Machine-learning estimates, not calculations

Compound  Space group  System  Method  Remark  Result
HfSiO4  I41/amd  nearest-neighbour pair of Be occupying one Si site and the Se_O substitutional defect  ML-estimated HSE06  -  stabilization energy of the pair in Be_Si(-2) + Se_O(0) → Be_Si–Se_O(-2) 0.68 eV
MgO  Fm-3m  nearest-neighbour pair of a single Ga atom replacing Mg and Cd occupying one Mg site  ML-predicted HSE06  -  pair binding energy (Cd_Mg(0) + Ga_Mg(+1) → Cd_Mg–Ga_Mg(+1)) 0.06 eV
Hf0.5Zr0.5O2 in hafnia's polar orthorhombic form, with Hf and Zr in alternate (001) planes  -  Sc_Hf-Y_Hf pair  ML-predicted HSE06  -  stabilization energy of the pair in Sc_Hf(-1) + Y_Hf(-1) → Sc_Hf–Y_Hf(-2) -0.15 eV
hexagonal La2O3  -  first-neighbour pair formed by one Ge atom in place of a host La atom and the N_O substitutional defect  ML-HSE06  -  binding energy of the complex formed via Ge_La(+1) + N_O(+5) → Ge_La–N_O(+6) 0.94 eV
wurtzite BeO  P63mc  S on the O site paired with an O atom at an interstitial site  surrogate HSE06  shallow levels aren't counted  0/-2 transition level relative to the CBM (downward) 4.02 eV
germanium  -  C on Ge's site next to Sb on Ge's site  estimated HSE06  -  binding energy (positive if they attract) (between neutral defects) 0.06 eV
monoclinic ZrO2  P21/c  Ba_Zr-F_O pair  surrogate HSE06  shallow levels aren't counted  (+1/-1) level measured from the valence band maximum 1.44 eV
Si2N2O  Cmc21  F-on-O substitution adjacent to a single Cl atom replacing N  surrogate HSE06  -  binding energy (positive if they attract) (Cl_N(0) + F_O(+1) → Cl_N–F_O(+1)) 1.74 eV